# Values estimated by a neural network for real and hypothetical materials

Compound  Space group  Theory  Enthalpy of formation [eV/atom]
Tb2Mn3Cu9P7  Fmmm  ML-DFT (r2SCAN)  -0.5
tetragonal PtMn3N  P-4m2, No. 115  ML-DFT (r2SCAN)  -0.6
orthorhombic Ni5ErSi3  Pnma, No. 62  ML-DFT (r2SCAN)  -0.7
monoclinic Mn3GaNi6  P21/m, No. 11  ML-DFT (r2SCAN)  -0.3
tetragonal In31MnO32  I4mm, No. 107  ML-DFT (r2SCAN)  -1.5
tetragonal ZnAl2Ba3  P4/mmm, No. 123  ML-DFT (r2SCAN)  -0.1
Ta2Hg  I4/mmm  ML-DFT (r2SCAN)  0.1
orthorhombic Zn2Mg3Sc2  Cmmm, No. 65  ML-DFT (r2SCAN)  -0.2
trigonal PbPdBaO6  P-31c, No. 163  ML-DFT (r2SCAN)  -1.1
Cs3CuZnSe2I2  I-4m2  ML-DFT (r2SCAN)  -1.2
Rb3NbF8  Imm2  ML-DFT (r2SCAN)  -3.3
monoclinic SnRh4HfMg2  C2, No. 5  ML-DFT (r2SCAN)  -0.8